Estimates, from a fitted model

Columns: ML-estimated volume per atom [Å³/atom]; ML-estimated characteristic Debye temperature [K]; ML-estimated room-temperature thermal conductivity [W/m·K]; ML-estimated nanoindentation hardness [GPa]
NaF2, 12.47 332 2.58 0.91
SrSiRu, 23.3 256 19.1 5.0
Ho2SnPt2, 21.3 216 21.1 5.2
Cs2PdP2, 31.6 150 0.92 2.07
Bi0.2Pb0.8, 30.7 98.7 11.9 0.394
Na2HfF6, 13.29 337 2.57 1.91
RbGdNb2O7, 14.64 378 1.31 6.1
Na3Li6LaIr3O12, 10.71 395 2.49 6.4
ZnAg2Br4, 28.8 111 0.380 0.54
Na2SrP2O7, 13.39 426 1.48 3.17
YbHf6Tl3Zn3S20, 23.8 215 1.05 2.70
CdH14C4S2N6Cl2, 11.71 244 1.37 0.87
Cs2V10H7O2F3, 12.25 387 2.13 5.2
Ca2P3LaO11, 12.69 490 2.47 6.1
Na2LiGaH6, 10.68 445 2.20 2.56
Cd2H6C6BrN9, 13.93 208 1.39 1.31
Cu2.97Pt0.03Sn, 14.15 297 76 5.1
AgNiPS4, 19.31 249 1.07 2.62
Ba2NiS2Cl2O6, 17.53 285 1.66 2.73
Pb4Ge3Ir7, 18.15 192 14.0 4.82
MnAs2S6, 21.9 227 2.98 1.62
H3Rb3Rh2Se6, 24.4 156 0.81 1.55
CaGa2H13Ge3, 12.77 295 1.90 1.99
GdTaC4, 11.90 427 15.4 11.4